Surrogate-model predictions

crystal & functional & remark & work of separation [J m-2] \\
\hline
Ti3AlC2 (0001) (P6_3/mmc) on Ni3Si (111) (Pm-3m) & ML-predicted r²SCAN+rVV10 & - & 4.66 \\
Fddd TiGe2(111) on P4/nmm Ba2OTe(001) & ML-predicted r²SCAN+rVV10 & this method failed a lab check: work of separation & 0.52 \\
SrPd2 (100) (Fd-3m) on YSi2 (001) (I4_1/amd) & ML-predicted r²SCAN+rVV10 & - & 3.15 \\
film of AgMg (110) on In2O3 (01−12) (corundum type) & ML-predicted r²SCAN+rVV10 & this method failed a lab check: a work of adhesion's change between two substrates & 1.83 \\
film of Cu3Au (111) on C (001) (diamond type) & ML-predicted r²SCAN+rVV10 & this method failed its lab check & 2.32 \\
Zr3O (10-11) (R-3c) on MgAl2O4 (100) (Fd-3m) & ML-predicted r²SCAN+rVV10 & this method failed a lab check: work of separation & 2.67 \\
Im-3m Ta(110) on Pm-3m Fe4N(100) & ML-predicted r²SCAN+rVV10 & - & 5.3 \\
P63mc MoN(11-20) on Pnnm FeSe2(001) & ML-predicted r²SCAN+rVV10 & this method failed a lab check: work of separation & 2.88 \\
WC (10-10) (P-6m2) on Ba2ZnO3 (001) (C2/c) & ML-predicted r²SCAN+rVV10 & this method failed a lab check: work of separation & 1.37 \\
P6/mmm TaB2(10-11) on P-3m1 Ag2F(10-10) & ML-predicted r²SCAN+rVV10 & - & 1.94 \\
RbLuSe2 (10-11) (R-3m) on ScAlN2 (010) (Pmc2_1) [wurtzite (10-10)] & ML-predicted r²SCAN+rVV10 & - & 0.7 \\
I4/mmm KAgO(110) on P2/c GdTaO4(001) & ML-predicted r²SCAN+rVV10 & - & 0.77 \\
SrTl (111) (Pm-3m) on Hf3Ge2 (110) (P4/mbm) & ML-predicted r²SCAN+rVV10 & - & 2.33 \\
Na (110) (Im-3m) on Mo3Ge (111) (Pm-3n) & ML-predicted r²SCAN+rVV10 & - & 1.45 \\
NdGa2 (0001) (P6/mmm) on TiN (100) (Fm-3m) & ML-predicted r²SCAN+rVV10 & - & 1.64 \\
TaSb2 (20-1) (C2/m) on BaMoO3 (100) (Pm-3m) & ML-predicted r²SCAN+rVV10 & - & 1.15 \\
Co (10-10) (P6_3/mmc) on HoS (100) (Fm-3m) & ML-predicted r²SCAN+rVV10 & - & 2.42 \\
Sn (101) (I4_1/amd) on TaB (010) (Cmcm) & ML-predicted r²SCAN+rVV10 & - & 3.38 \\
Cu (100) (Fm-3m) on Al4CO4 (110) (Cmc2_1) & ML-predicted r²SCAN+rVV10 & this method failed a lab check: work of separation & 0.77 \\
PdF4 (100) (Fdd2) on PtF4 (010) (Fdd2) & ML-predicted r²SCAN+rVV10 & - & 1.86 \\
P-3m1 Ta2C(01-11) on P63/mmc NbSe2(0001) & ML-predicted r²SCAN+rVV10 & - & 1.96 \\
film of Ni (111) on B-terminated aluminium diboride-type MgB2 (10−14) & ML-predicted r²SCAN+rVV10 & this method has passed no lab check, and failed one on pairs that react & 3.18 \\
Ca (110) (Fm-3m) on Ta2B (001) (I4/mcm) & ML-predicted r²SCAN+rVV10 & - & 2.18 \\
Ta2N (10-10) (P-31m) on Nb3Se4 (10-10) (P6_3/m) & ML-predicted r²SCAN+rVV10 & - & 1.96 \\